ML estimates for known or invented materials (not first-principles results)

compound & space group & theory & mean atomic volume [Å³/atom] \\
\hline
ordered Sn$_{0.25}$Ge$_{0.25}$Si$_{0.5}$ & Pna2$_1$ & ML-r2SCAN meta-GGA & 24.2 \\